Q: What does ML-r2SCANh give for As2 Ba5 O2 (Ima2, orthorhombic)?
A: The electronic permittivity is 5.98.

Q: What does ML-r²SCAN give for Be1 Br2 Hg3 Na2 O4 (P6_222, hexagonal)?
A: The bulk modulus is 41.0 GPa.

Task: estimate the ML-r²SCAN result for amorphous Ta43Cu31Zr26 oxide (remark: a learned potential made the glass).
Answer: static dielectric constant 19.7

Q: What does ML-r²SCAN give for the (010) surface of Cs2AuBi (Cmme) (from the bulk band edges)?
A: The ionization energy is 1.98 eV.

Q: What does ML-DD-RSH-CAM give for the V_{Sb} defect in In1 O6 Sb1 Zn2 (R3, rhombohedral) (remark: further charges may be stable)?
A: The transition level above valence band (+1/0) is 2.38 eV.

Task: estimate the ML-r²SCAN result for Cl1 Gd1 Mo1 O4 (P-1, triclinic) (remark: without LO-TO splitting).
Answer: top optical phonon 972 cm-1

Q: What does ML-r²SCAN give for Gd2 Mg4 O9 Ru1 (C2, monoclinic)?
A: The predicted band gap is 0.54 eV.

Q: What does ML-r2SCAN+rVV10 give for La2 Na2 S8 Te1 (Pmmn, orthorhombic)?
A: The energy of formation is -1.29 eV/atom.

Q: What does ML-HSE give for the Si_{Ti} defect in N2 Sr1 Ti1 (P4/nmm, tetragonal) (remark: further charges may be stable)?
A: The transition level above valence band (+1/0) is 0.27 eV.

Q: What does ML-r²SCAN give for the (101) surface of Be1 Li2 O2 (Ibam, orthorhombic) (from the bulk band edges)?
A: The ionization energy is 5.44 eV.

Task: estimate the ML-r2SCAN with HSE06 band edges result for the La_{Mo} defect in Cl1 La1 Mo1 O4 (P2_1/c, monoclinic) (remark: further charges may be stable).
Answer: transition level above valence band (+1/0) 1.31 eV

Q: What does ML-r²SCAN give for Ni2Si on BP(001)?
A: The interface energy is 1.50 J/m².